ML estimates for real and hypothetical materials:

We ran ML-DFT (r2SCAN) on the (0 1 0) surface of Gd2NbO5 [#65] and found that its specific surface energy is 0.90 J/m2. When the (2 1 1) surface of fcc Ni is calculated with ML-DFT (r2SCAN), the specific surface energy is 2.52 J/m2.